Predictions of a model fitted to DFT for materials that may not exist (not calculations).

* YV2Ge20 [Fd-3m, #227], (311) slab: ML-r2SCAN meta-GGA isotropic surface stress f (tensile positive) 0.84 N/m
* W2Al [P42/mnm, #136], (100) slab: ML-r2SCAN meta-GGA isotropic surface stress f (tensile positive) 2.96 N/m
* Au3Al [Pmmn, #59], (001) slab: ML-r2SCAN meta-GGA isotropic surface stress f (tensile positive) 1.70 N/m
* HgCuF4 [Cmc21, #36], (010) slab: ML-r2SCAN meta-GGA isotropic surface stress f (tensile positive) 0.45 N/m
* CoBi(BO3)2 [R-3, #148], (01-12) slab: ML-r2SCAN+U isotropic surface stress f (tensile positive) 1.04 N/m
* GdSc3O6 [P212121, #19], (001) slab: ML-r2SCAN meta-GGA isotropic surface stress f (tensile positive) 0.56 N/m
* RbNiUS3 [Cmcm, #63], (130) slab: ML-r2SCAN meta-GGA isotropic surface stress f (tensile positive) 0.34 N/m
* FeCoSi [Pnma], (101) surface: ML-r2SCAN meta-GGA isotropic surface stress f (tensile positive) 1.23 N/m
* VNi2Te3 [P21/m], (10-1) surface: ML-r2SCAN+rVV10 isotropic surface stress f (tensile positive) 0.15 N/m
* LaNbGe2 [Cmcm, #63], (021) slab: ML-r2SCAN meta-GGA isotropic surface stress f (tensile positive) 1.40 N/m
* CaTcO3 [Pnma, #62], (010) slab: ML-r2SCAN meta-GGA isotropic surface stress f (tensile positive) 0.71 N/m
* La4IrPtAu2 [P2/m, #10], (102) slab: ML-r2SCAN meta-GGA isotropic surface stress f (tensile positive) 0.67 N/m
* CaLaO(O2)F [Cm, #8], (100) slab: ML-r2SCAN meta-GGA isotropic surface stress f (tensile positive) 0.90 N/m
* BaLaO [C2/m, #12], (13-1) slab: ML-r2SCAN+rVV10 isotropic surface stress f (tensile positive) 0.10 N/m
* Zr4RhPt [I422, #97], (211) slab: ML-r2SCAN meta-GGA isotropic surface stress f (tensile positive) 1.58 N/m
* Sc2Cu10MoO9 [P21/m, #11], (10-1) slab: ML-r2SCAN meta-GGA isotropic surface stress f (tensile positive) 0.70 N/m
* Mn2Ru4GaSi [R-3m], (11-20) surface: ML-r2SCAN meta-GGA isotropic surface stress f (tensile positive) 2.49 N/m
* ZnSi2 [P4/mmm, #123], (112) slab: ML-r2SCAN meta-GGA isotropic surface stress f (tensile positive) 0.64 N/m
* ScMn2 [P63/mmc, #194], (10-10) slab: ML-r2SCAN meta-GGA isotropic surface stress f (tensile positive) 0.28 N/m
* BeGaAlO4 [Imma, #74], (101) slab: ML-r2SCAN meta-GGA isotropic surface stress f (tensile positive) -2.40 N/m
* LaMg2Pd [Cmcm, #63], (100) slab: ML-r2SCAN meta-GGA isotropic surface stress f (tensile positive) 0.94 N/m
* Ba4SiN4 [P21/c, #14], (100) slab: ML-r2SCAN meta-GGA isotropic surface stress f (tensile positive) 0.77 N/m
* Zn4PdPt3F16 [P-1], (001) surface: ML-r2SCAN+U isotropic surface stress f (tensile positive) -0.16 N/m
* Fe2WO6 [P42/mnm], (001) surface: ML-r2SCAN meta-GGA isotropic surface stress f (tensile positive) 0.31 N/m